Values estimated by a neural network for known or invented materials (not first-principles results).

formula & symmetry & method & estimated band gap Eg [eV] \\
\hline
WMo2PtN & P4/mmm & ML-r2SCAN & 0.00 \\